| Formula | Symmetry | Case | Functional | Remark | Result |
|---|---|---|---|---|---|
| NbCu2Pd15Zn2 | C2/m, no. 12 | (21-1) facet | ML-r2SCAN meta-GGA | - | γ_surf 1.61 J/m² |
| Sn-terminated 211 MAX-structured Zr2SnC(0001)/Pd(111) interface | - | - | ML-r2SCAN+rVV10 | this method failed a lab check | W_sep 3.68 J/m² |